formula  symmetry  system  method  result
NaYLu2SiS7  Cmce  -  ML-r²SCAN and PBEsol+U  static dielectric constant 13
CaLa2Ga6  P6/mmm  -  ML-r2SCAN  bulk modulus 66 GPa
Na2La2Ti3O10  I4/mmm  -  ML-r2SCAN  mean electron effective mass 0.6 m_e
(100)-oriented LuMgGdS4 surface  Pnma  -  ML-r2SCAN  ionization energy 6.4 eV
MgF2(110) covered by Cd(0001)  -  -  ML-r²SCAN+rVV10 with HSE06 band edges  electron barrier 2.3 eV
(101)-oriented KGd2AgS2O2 surface  P-42_1m  -  ML-r2SCAN  surface energy 0.7 J/m2
Sr3Th6Te10Se5  P2_1/c  -  ML-r²SCAN+rVV10  mean electron effective mass 0.8 m_e
Au  P6_3/mmc  Rh at infinite dilution  ML-r2SCAN  heat of solution from its element 0.6 eV